GeSi<sub>2</sub>N<sub>4</sub> (P2/c, no. 13); ML-HSE06 hybrid DFT; estimated E<sub>gap</sub> 4.96 eV
AgPdTaO<sub>6</sub> (P-31c, no. 163); ML-HSE06 hybrid DFT; estimated E<sub>gap</sub> 1.08 eV
Gd<sub>2</sub>YTe<sub>3</sub>I<sub>3</sub> (P1, no. 1); ML-HSE06 hybrid DFT; estimated E<sub>gap</sub> 2.16 eV
Na<sub>5</sub>Zr<sub>3</sub>NpO<sub>12</sub> (P1, no. 1); ML-HSE06 hybrid DFT; estimated E<sub>gap</sub> 2.95 eV
K3InF6 (Fm-3m); ML-HSE06 hybrid DFT; estimated E<sub>gap</sub> 7.51 eV
Na<sub>3</sub>AlP<sub>2</sub> (Ibam, no. 72); ML-HSE06 hybrid DFT; estimated E<sub>gap</sub> 2.14 eV
K3In3Cu2S7 (P-421m); ML-HSE06 hybrid DFT; estimated E<sub>gap</sub> 2.13 eV
Cd3As2O6 (Pccm); ML-GW (G0W0 from r2SCAN); estimated E<sub>gap</sub> 4.33 eV
BaSrH<sub>2</sub>S<sub>2</sub> (R3m, no. 160); ML-HSE06 hybrid DFT; estimated E<sub>gap</sub> 3.80 eV
BaSc<sub>4</sub>O<sub>7</sub> (Cmcm, no. 63); ML-HSEsol; estimated E<sub>gap</sub> 4.71 eV
La<sub>4</sub>TaN<sub>5</sub> (I4, no. 79); ML-HSE06 hybrid DFT; estimated E<sub>gap</sub> 0.00 eV
Ca<sub>2</sub>MgSbAs (Cmc2<sub>1</sub>, no. 36); ML-HSE06 hybrid DFT; estimated E<sub>gap</sub> 1.43 eV
Li<sub>2</sub>BeI<sub>4</sub> (Pnma, no. 62); ML-HSE06 hybrid DFT; estimated E<sub>gap</sub> 4.98 eV
Mn<sub>2</sub>GaB<sub>2</sub> (Cmmm, no. 65); ML-HSE06 hybrid DFT; estimated E<sub>gap</sub> 0.00 eV
Zn<sub>7</sub>P<sub>10</sub> (Fdd2, no. 43); ML-HSE06 hybrid DFT; estimated E<sub>gap</sub> 2.07 eV
Tl<sub>2</sub>SnSb<sub>2</sub>S<sub>6</sub> (P-3, no. 147); ML-HSE06 hybrid DFT; estimated E<sub>gap</sub> 1.51 eV
K<sub>2</sub>Cr<sub>4</sub>O<sub>13</sub> (P2<sub>1</sub>/c, no. 14); ML-HSE06 with spin-orbit coupling; estimated E<sub>gap</sub> 3.52 eV
ordered MgTe<sub>0.75</sub>S<sub>0.25</sub> (P-43m, no. 215); ML-HSE06 hybrid DFT; estimated E<sub>gap</sub> 3.05 eV
KTlCaCl<sub>4</sub> (I4mm, no. 107); ML-HSE06 hybrid DFT; estimated E<sub>gap</sub> 5.37 eV
ScSiTe<sub>3</sub> (P-31m, no. 162); ML-HSE06 hybrid DFT; estimated E<sub>gap</sub> 1.22 eV
Zn<sub>2</sub>CdFe<sub>6</sub>Se<sub>9</sub> (P2<sub>1</sub>/c, no. 14); ML-HSE06 hybrid DFT; estimated E<sub>gap</sub> 2.09 eV
KSnCl3 (P212121); ML-G0W0 with spin-orbit coupling; estimated E<sub>gap</sub> 5.08 eV
RbTlCaNb6Cl18 (R3); ML-HSE06 hybrid DFT; estimated E<sub>gap</sub> 1.68 eV
CoAu<sub>2</sub>(CN)<sub>8</sub>·8H<sub>2</sub>O (P-1, no. 2); ML-HSE06 hybrid DFT; estimated E<sub>gap</sub> 4.17 eV
Hf<sub>3</sub>Ti<sub>3</sub>Be<sub>3</sub>WN<sub>12</sub> (Pnnm, no. 58); ML-GW (G0W0 from r2SCAN); estimated E<sub>gap</sub> 1.49 eV
Mg<sub>6</sub>N<sub>3</sub>ClBr<sub>2</sub> (P-3m1, no. 164); ML-DD-RSH-CAM with spin-orbit coupling; estimated E<sub>gap</sub> 4.37 eV
GdN2F5 (Immm); ML-HSE06 hybrid DFT; estimated E<sub>gap</sub> 5.43 eV
Ca<sub>3</sub>Y<sub>5</sub>Si<sub>3</sub>Ru<sub>3</sub>Se<sub>19</sub> (P-3m1, no. 164); ML-HSE06 hybrid DFT; estimated E<sub>gap</sub> 0.28 eV
RbPSe<sub>2</sub>S (Immm, no. 71); ML-HSE06 hybrid DFT; estimated E<sub>gap</sub> 2.01 eV
Cs<sub>5</sub>O<sub>6</sub>At (C2/m, no. 12); ML-HSE06 hybrid DFT; estimated E<sub>gap</sub> 2.36 eV
SrCaCoF<sub>7</sub> (Pnma, no. 62); ML-HSE06 hybrid DFT; estimated E<sub>gap</sub> 4.32 eV
NiSrY2F10 (Cmc21); ML-HSE06 hybrid DFT; estimated E<sub>gap</sub> 6.56 eV